Surrogate-model predictions

Compound & Theory & Remark & Result \\
\hline
F-43m HfPdSn (100) with an Im-3m Mo (100) overlayer & ML-predicted r2SCAN+rVV10 & this method failed a lab check: work of separation & work of separation (WoS) 4.77 J/m² \\
Pm-3m TmTl(100) on I-42m Cu2ZnGeS4(001) & ML-predicted r2SCAN+rVV10 & this method failed a lab check: work of separation & work of separation (WoS) 3.35 J/m² \\
Pm-3m Sr3SnO(100) on R-3c Ga2O3(01-12) & ML-predicted r2SCAN+rVV10 & this method failed a lab check: work of separation & work of separation (WoS) 2.42 J/m² \\
I4/mmm RbAgO (110) with a Pnma Co2Si (101) overlayer & ML-predicted r2SCAN+rVV10 & this method failed a lab check: work of separation & work of separation (WoS) 0.95 J/m² \\
R-3m Ba3P2O8 (01-15) with an I41/a BaMoO4 (101) overlayer & ML-predicted r2SCAN+rVV10 & - & work of separation (WoS) 0.71 J/m² \\
P42/nmc HfO2 (100) with a P42/mnm CrO2 (110) overlayer & ML-predicted r2SCAN+rVV10 & this method failed a lab check: work of separation & work of separation (WoS) 1.48 J/m² \\
Immm RbO (011) with a F-43m CdTe (111)A overlayer & ML-predicted r2SCAN+rVV10 & - & work of separation (WoS) 0.32 J/m² \\
Pa-3 ZnSe2 (110) with a Fm-3m PbSe (100) overlayer & ML-predicted r2SCAN+rVV10 & - & work of separation (WoS) 0.44 J/m² \\
P212121 As2O5 (101) with a Cmcm Hf3AlN (010) overlayer & ML-predicted r2SCAN+rVV10 & this method failed a lab check: work of separation & work of separation (WoS) 6.48 J/m² \\
Pd2Si (0001) covered by Rh (001) & ML-predicted r2SCAN+rVV10 & this method has passed no lab check, and failed one on pairs that react & interfacial cleavage energy 3.73 J/m² \\
R-3m SrSn2As2 (0001) with a P6/mmm HfB2 (0001) overlayer & ML-predicted r2SCAN+rVV10 & - & work of separation (WoS) 1.93 J/m² \\
P63/mmc Er (10-11) with a Pnma NiGe (011) overlayer & ML-predicted r2SCAN+rVV10 & - & work of separation (WoS) 3.44 J/m² \\
graphite-structured C (0001) covered by Ce (111) & ML-predicted r2SCAN+rVV10 & this method failed its lab check & interfacial cleavage energy 0.6 J/m² \\
Pbam Ti9Se2 (010) with a Pnma Ru2Si (010) overlayer & ML-predicted r2SCAN+rVV10 & - & work of separation (WoS) 3.3 J/m² \\
P63/mmc Zr2N2S (0001) with a P6422 TaSi2 (0001) overlayer & ML-predicted r2SCAN+rVV10 & this method failed a lab check: work of separation & work of separation (WoS) 2.11 J/m² \\
Fd-3m Lu2Ti2O7 (110) with a Pnma Co2Si (001) overlayer & ML-predicted r2SCAN+rVV10 & this method failed a lab check: work of separation & work of separation (WoS) 1.63 J/m² \\
Pnnm FeSe2 (001) with a Fm-3m PbSe (110) overlayer & ML-predicted r2SCAN+rVV10 & - & work of separation (WoS) 0.69 J/m² \\
Fd-3m TiW (100) [bcc (100)] with a R-3m Bi4Se3 (0001) overlayer & ML-predicted r2SCAN+rVV10 & - & work of separation (WoS) 3.04 J/m² \\
P-3m1 CaZn2P2 (0001) with a Fm-3m CaSe (100) overlayer & ML-predicted r2SCAN+rVV10 & - & work of separation (WoS) 0.57 J/m² \\
Zn(0001) on AlN(10−10) (wurtzite structure) & ML-predicted r2SCAN+rVV10 & this method failed its lab check & interfacial cleavage energy 1.5 J/m² \\
P6222 NbSi2 (10-11) with a Pm-3m PrCd (111) overlayer & ML-predicted r2SCAN+rVV10 & - & work of separation (WoS) 2.73 J/m² \\
Pnma TiSi (210) with a Fm-3m TaN (100) overlayer & ML-predicted r2SCAN+rVV10 & - & work of separation (WoS) 2.15 J/m² \\
P-3m1 ZrS2 (0001) with an I-42d CuGaS2 (101) overlayer & ML-predicted r2SCAN+rVV10 & - & work of separation (WoS) 0.33 J/m² \\
P-62m Pd2Si (10-10) with a P63/mmc Hf (0001) overlayer & ML-predicted r2SCAN+rVV10 & - & work of separation (WoS) 4.24 J/m² \\
Pm-3m ZrIr3 (111) with a Pm-3m PrB6 (111) overlayer & ML-predicted r2SCAN+rVV10 & - & work of separation (WoS) 4.44 J/m² \\
Pm-3m Ca3PN (100) with a Fm-3m TiC (100) overlayer & ML-predicted r2SCAN+rVV10 & this method failed a lab check: work of separation & work of separation (WoS) 1.37 J/m² \\
Cmcm Nb2B3(010) on Pnma SrIn2O4(001) & ML-predicted r2SCAN+rVV10 & this method failed a lab check: work of separation & work of separation (WoS) 2.34 J/m² \\
Pm-3m Mg3NF3 (100) with an I4/mmm WSi2 (101) overlayer & ML-predicted r2SCAN+rVV10 & this method failed a lab check: work of separation & work of separation (WoS) 1.3 J/m² \\
P63mc MoN (11-20) with a Pm-3m LaPd3 (111) overlayer & ML-predicted r2SCAN+rVV10 & - & work of separation (WoS) 3.14 J/m² \\
P4/mmm FeNi (100) with a Fd-3m LiGa (111) overlayer & ML-predicted r2SCAN+rVV10 & - & work of separation (WoS) 2.43 J/m² \\
R-3m Sr2NBr (0001) with a P-3m1 Co2AlSi2 (0001) overlayer & ML-predicted r2SCAN+rVV10 & this method failed a lab check: work of separation & work of separation (WoS) 0.28 J/m² \\
Pm-3m LuMg(100) on Im-3m Li(110) & ML-predicted r2SCAN+rVV10 & - & work of separation (WoS) 1.43 J/m² \\